Surrogate-model predictions

## Pm3̄m SrMnO₃(110) on a Cmcm Gd₃NbO₇(100) substrate
estimated r2SCAN+rVV10 results
ideal work of separation (W_sep): 1.94 J/m^2

## Pa3̄ ZnSe₂(100) on an Im3̄ IrAs₃(100) substrate
estimated r2SCAN+rVV10 results
ideal work of separation (W_sep): 0.94 J/m^2

## interface between Zn(0001) and Ti-terminated Ti₂SnC(0001) (211 MAX structure)
estimated r2SCAN+rVV10 results
remark: this method has passed no lab check, and failed one on pairs that react
separation work: 3.3 J/m^2

## Fm3̄m PaN(111) on a Pm3̄m TbHg(100) substrate
estimated r2SCAN+rVV10 results
ideal work of separation (W_sep): 2.99 J/m^2

## Pm3̄m CuAu₃(100) on a P6₃/mmc Mg(0001) substrate
estimated r2SCAN+rVV10 results
ideal work of separation (W_sep): 2.71 J/m^2

## Pm3̄m ThTe(110) on an Im3̄m Cs(110) substrate
estimated r2SCAN+rVV10 results
ideal work of separation (W_sep): 0.41 J/m^2

## I4/mmm Ca2ZnN2(001) on R-3 BaSnF6(10-10)
estimated r2SCAN+rVV10 results
ideal work of separation (W_sep): 0.79 J/m^2

## Pm3̄n W(100) on a Pm3̄m FeCo(110) substrate
estimated r2SCAN+rVV10 results
ideal work of separation (W_sep): 5.3 J/m^2

## Pm3̄m ThTe(110) on a R3̄m Sb(011̄5) substrate
estimated r2SCAN+rVV10 results
ideal work of separation (W_sep): 1.34 J/m^2

## P4/mmm NbIr(101) on a Fm3̄m K₂PdCl₆(100) substrate
estimated r2SCAN+rVV10 results
remark: this method failed a lab check: work of separation
ideal work of separation (W_sep): 1.33 J/m^2

## Cmcm HfGe₂(010) on a Fm3̄m NaCl(100) substrate
estimated r2SCAN+rVV10 results
remark: this method failed a lab check: work of separation
ideal work of separation (W_sep): 0.25 J/m^2

## Fm3̄m Co₂MnAl(111) on a Fm3̄m Pt(110) substrate
estimated r2SCAN+rVV10 results
ideal work of separation (W_sep): 5.57 J/m^2